A neutral Sc vacancy in Sc7Sb3Pb3Se18 in P-1 (Sc-rich) was studied in ML-r²SCAN+rVV10, where its defect formation energy equals 6.29 eV.